# Output of a DFT surrogate for real and hypothetical materials (not calculations)

amorphous Te₂₄.₄Sr₁₁.₆Sc₅.₄O₃₉.₃N₁₉.₄ was studied in ML-r²SCAN (remark: a learned potential made the glass), where its estimated gap with tail states equals 2.1 eV. Be on Al's site in InAlAs2 (space group P-4m2) was studied in ML-HSE (remark: further charges may be stable), where its transition level above valence band (0/-1) equals 0.0 eV. Within ML-HSE, the (0001) surface of ZrMoO4 (space group R3) (from the bulk band edges) is found to have an ionization potential of 6.2 eV. amorphous Si-B-Zr-O (cation ratio Si:B:Zr = 61:32:7) was studied in ML-r2SCAN+rVV10 (remark: a learned potential made the glass), where its formation energy equals -2.9 eV/atom. Within ML-r2SCAN+rVV10 with HSE06 band edges, Mg(0001)/single-layer Bi₂Te₃ (remark: this method failed a lab check) is found to have an electron barrier of -0.9 eV. amorphous arsenic-selenium (61 at.% As and 39 at.% Se) was studied in ML-r2SCAN with HSE06's shift (remark: a learned potential made the glass; this method failed a lab check), where its estimated Tauc gap equals 1.3 eV. Within ML-r²SCAN, the Co7 Hf3(311) surface (space group C2/m, monoclinic) is found to have a work function of 4.2 eV. The (010) surface of CuVF6 (space group P-1) (from the bulk band edges) was studied in ML-HSE, where its ionization potential equals 9.5 eV. Within ML-r2SCAN+rVV10 with HSE06 band edges, monolayer MoSe2 on Cu(111) (remark: this method failed a lab check) is found to have an electron barrier of 0.6 eV. a film of CoSi₂(110) on Bi₂O₂Se(103) was studied in ML-r2SCAN+rVV10 (remark: this method failed a lab check), where its work of separation equals 1.5 J/m². Within ML-r²SCAN, Mg2La on Ge(001) is found to have an interface energy of -1.1 J/m². the Mn1 Ni1 O6 Rh2(111) surface (space group P2₁/c, monoclinic) was studied in ML-r²SCAN, where its surface energy equals 1.6 J/m². In0.4375Ga0.5625As/In0.5Al0.5As0.0625P0.9375 on InP(001) was studied in ML-HSE06+SOC (remark: this method failed a lab check), where its hole barrier from the first layer into the second equals 0.5 eV. Within ML-r²SCAN, Ba2 Ni2 Zn1 (space group Immm, orthorhombic) is found to have a bulk modulus of 37 GPa. Within ML-r²SCAN, Ag8 Ge7 P24 Sr8 Ta1 (space group Cm, monoclinic) is found to have an estimated band gap of 0.0 eV. KSn3As3 (space group Pnma) was studied in ML-r2SCAN+rVV10, where its estimated band gap equals 0.7 eV. Zr2V2FePo2As2Ru3 (space group P21/c) was studied in ML-r²SCAN, where its energy of formation equals -0.4 eV per atom. Cr3 Cu2 Pd1 Rh1 Zn1 (space group P4mm, tetragonal) was studied in ML-r²SCAN, where its bulk modulus equals 148 GPa. Within ML-r²SCAN, Cu2LaAlS4 (space group I-4) is found to have a static permittivity of 14. Within ML-r²SCAN, Zn5Se4S (space group R3m) is found to have a shear modulus of 31 GPa. Within ML-r2SCAN+rVV10 with HSE06 band edges, VS₂/single-layer MoTe₂ (remark: this method failed a lab check) is found to have an electron barrier of 1.3 eV. Within ML-r²SCAN, Ir4 La3 Ni2 Sc3 Sn6 (space group R3m, rhombohedral) is found to have a bulk modulus of 110 GPa. Within ML-r2SCAN+rVV10, a dilute Ag solute in C (space group P63/mmc) is found to have a heat of solution from its element of 7.6 eV. Within ML-HSE06+SOC, the interface of In₀.₁₂₅Ga₀.₈₇₅P₀.₇₅Sb₀.₂₅ with In₀.₄₃₇₅Ga₀.₅₆₂₅As₀.₅P₀.₅, (001) orientation, at the in-plane lattice constant of GaAs (remark: this method failed a lab check) is found to have a hole barrier from the first layer into the second of 0.2 eV.